Calculated results with some random noise added

Q: What does approximate DFT-HSE06 give for Ta on Hf's site next to Y on Hf's site in HfO2 [Pca21] (remark: some electrons of Ta_Hf–Y_Hf(-3) may be the host's own)?
A: The (-/3-) charge transition level above the VBM is 5.5 eV.